Predictions of a model fitted to DFT for known or invented materials.

| Crystal | Symmetry | Case | Method | Remark | Result |
|---|---|---|---|---|---|
| Na<sub>4</sub>Ta<sub>3</sub>NbH<sub>12</sub>N<sub>4</sub>O<sub>12</sub> | P6<sub>3</sub> | missing sodium atom | ML-r2SCAN with HSE06 band edges | further charges may be stable | (0/1-) charge transition level above the VBM 1.46 eV |
| In<sub>0.0625</sub>Al<sub>0.25</sub>Ga<sub>0.6875</sub>N/Ga<sub>0.6875</sub>Al<sub>0.3125</sub>N heterojunction (substrate: Al<sub>0.1875</sub>Ga<sub>0.8125</sub>N(0001)) | - | - | ML-HSE06 + SOC | this method failed a lab check | valence band offset of In<sub>0.0625</sub>Al<sub>0.25</sub>Ga<sub>0.6875</sub>N with respect to Al<sub>0.3125</sub>Ga<sub>0.6875</sub>N 0.14 eV |